compound & space group & theory & double refraction \\
\hline
Cu5ZnO6 & C2/m & ML-DFT-r2SCAN & 0.344 \\
MgSeO4 & Cmcm & ML-DFT-HSE06 & 0.034 \\
Ti15SnO32 & P-4m2 & ML-DFT-r2SCAN & 0.115 \\
Hg4ClRuO8 & Cmmm & ML-DFT-HSE06 & 0.436 \\
CrVF$_{6}$ & P-1, #2 & ML-r2SCAN and HSE06 & 0.032 \\
Sr$_{2}$Mo$_{3}$O$_{8}$ & P6$_{3}$mc, #186 & ML-PBEsol+U & 0.603 \\
La5Mo2O12 & C2/m & ML-DFT-HSE06 & 0.414 \\
CaZr$_{2}$O$_{5}$ & Cmcm, #63 & ML-DFT-r2SCAN & 0.062 \\
AgBi(SO4)2 & C2/m & ML-DFT-HSE06 & 0.069 \\
BaVGe4O10 & P4/ncc & ML-r2SCAN+U and HSE06 & 0.019 \\
BeB$_{2}$S$_{4}$ & I-4, #82 & ML-r2SCAN, of the electrons alone, at long wavelengths & 0.013 \\
Te$_{13}$Al$_{4}$Sb$_{2}$Si$_{2}$O$_{28}$ & C2/m, #12 & ML-r2SCAN+U and HSE06 & 0.330 \\
double perovskite Sr$_{2}$HoRuO$_{6}$ & - & ML-r2SCAN and HSE06 & 0.018 \\
Sr$_{2}$InO$_{3}$Cl & P4/nmm, #129 & ML-DFT-HSE06 & 0.022 \\
Rb2Tl3V2Se7 & C2/c & ML-DFT-HSE06 & 0.289 \\
triplite LiCu(SO$_{4}$)F & - & ML-DFT-HSE06 & 0.087 \\
GaSO(PO4)2 & No. 130 & ML-DFT-HSE06 & 0.025 \\
Sr$_{2}$Zr$_{3}$O$_{8}$ & P6$_{3}$mc, #186 & ML-r2SCANh, of the electrons alone, at long wavelengths & 0.195 \\
Li$_{10}$B$_{14}$O$_{25}$Br$_{2}$ & F23, #196 & ML-DFT-HSE06 & 0.004 \\
Na$_{3}$AlP$_{2}$ & Ibam, #72 & ML-DFT-r2SCAN & 0.225 \\
Cs6Rb2Ti3Os2Br30 & P-1 & ML-r2SCAN and r2SCAN+rVV10 & 0.075 \\
K$_{3}$AsO$_{4}$ & P6$_{3}$, #173 & ML-DFT-HSE06 & 0.004 \\
Zn2Si2As3P & C2 & ML-DFT-r2SCAN & 0.029 \\
SnAs$_{2}$S$_{6}$ & R3, #146 & ML-r2SCAN and r2SCAN+rVV10 & 0.519 \\